Estimates for ideal, clean interfaces

Task: estimate the ML-r2SCAN+rVV10 result for hexagonal Co (10-11) on a hexagonal Cr₂AlC (0001) substrate.
Answer: work of separation 5.28 J/m²

Task: estimate the ML-r2SCAN+rVV10 result for Fm-3m Cu(110) on P-3m1 Ge2As2Te5(0001) (remark: this method failed a lab check: work of separation).
Answer: work of separation 1.46 J/m²

Task: estimate the ML-r2SCAN+rVV10 result for cubic SrMg (100) on a tetragonal ThOS (001) substrate (remark: this method failed a lab check: work of separation).
Answer: work of separation 1.02 J/m²

Q: What does ML-r2SCAN+rVV10 give for the CuAu (101)/NiSi₂ (110) (fluorite type) interface (remark: this method has passed no lab check, and failed one on pairs that react)?
A: The work of separation is 2.47 J/m².

Task: estimate the ML-r2SCAN+rVV10 result for Fm-3m Ir(110) on R-3m BaSiF6(11-20) (remark: this method failed a lab check: work of separation).
Answer: work of separation 0.49 J/m²

Q: What does ML-r2SCAN+rVV10 give for R-3m Sb(0001) on P63/mmc WS2(0001) (remark: this method failed a lab check: work of separation)?
A: The work of separation is 0.27 J/m².

Q: What does ML-r2SCAN+rVV10 give for orthorhombic LaLuO₃ (100) on a cubic Rb₂O (110) substrate?
A: The work of separation is 1.08 J/m².

Q: What does ML-r2SCAN+rVV10 give for hexagonal TaB₂ (10-11) on a trigonal SrMg₂Bi₂ (0001) substrate (remark: this method failed a lab check: work of separation)?
A: The work of separation is 1.33 J/m².

Task: estimate the ML-r2SCAN+rVV10 result for γ-Mg₂GeO₄ (111) on a hexagonal Al₅C₃N (0001) substrate.
Answer: work of separation 1.81 J/m²

Q: What does ML-r2SCAN+rVV10 give for Pnma IrGe(001) on Fm-3m Pt(110)?
A: The work of separation is 3.54 J/m².

Task: estimate the ML-r2SCAN+rVV10 result for the CuAu (101)/YTaO₄ (010) (M′-fergusonite type) interface (remark: this method failed a lab check: a work of adhesion's change between two substrates).
Answer: work of separation 0.69 J/m²

Task: estimate the ML-r2SCAN+rVV10 result for orthorhombic Ti₃B₄ (001) on an ε-GaSe (0001) substrate (remark: this method failed a lab check: work of separation).
Answer: work of separation 1.28 J/m²

Task: estimate the ML-r2SCAN+rVV10 result for cubic RbAu (110) on an orthorhombic CaZrO₃ (100) substrate.
Answer: work of separation 0.92 J/m²

Task: estimate the ML-r2SCAN+rVV10 result for tetragonal Ba₄Sb₂O (001) on a NaCl-type TbN (100) substrate.
Answer: work of separation 0.5 J/m²

Task: estimate the ML-r2SCAN+rVV10 result for tetragonal NbPd₃ (101) on an orthorhombic Sr₂SnS₄ (100) substrate (remark: this method failed a lab check: work of separation).
Answer: work of separation 1.6 J/m²

Q: What does ML-r2SCAN+rVV10 give for B2 TmTl (111) on a body-centered cubic Mo (110) substrate?
A: The work of separation is 2.96 J/m².

Task: estimate the ML-r2SCAN+rVV10 result for the Pt₃Sn (111)/CeO₂ (110) (fluorite type) interface (remark: this method failed a lab check: a work of adhesion's change between two substrates).
Answer: work of separation 1.11 J/m²

Q: What does ML-r2SCAN+rVV10 give for cubic LaRu₂ (111) on a cubic CdTe (111)B substrate (remark: this method failed a lab check: work of separation)?
A: The work of separation is 2 J/m².

Q: What does ML-r2SCAN+rVV10 give for tetragonal Mn₂Au (110) on a 3C-Ag (100) substrate?
A: The work of separation is 2.09 J/m².

Q: What does ML-r2SCAN+rVV10 give for tetragonal MoSi₂ (110) on an orthorhombic ZrGeTe₄ (010) substrate (remark: this method failed a lab check: work of separation)?
A: The work of separation is 0.8 J/m².

Q: What does ML-r2SCAN+rVV10 give for tetragonal Hf₅Te₄ (110) on a H-phase Ti₂AlN (0001) substrate?
A: The work of separation is 2.57 J/m².

Q: What does ML-r2SCAN+rVV10 give for cubic HoTl (110) on a tetragonal BaWO₄ (112) substrate (remark: this method failed a lab check: work of separation)?
A: The work of separation is 1.06 J/m².

Q: What does ML-r2SCAN+rVV10 give for cubic ScS (100) on a CrSi2-type TaGe₂ (0001) substrate?
A: The work of separation is 1.74 J/m².

Q: What does ML-r2SCAN+rVV10 give for hexagonal Ta₂GaC (0001) on a cubic SrHg (100) substrate?
A: The work of separation is 2.72 J/m².